Machine-learning estimates, not calculations

| Compound | Space group | System | Method | Migration barrier [eV] |
|---|---|---|---|---|
| aluminum(III) oxide | R-3c | As_{i} migration, corundum, +1 charge state | ML-r2SCAN | 2.18 |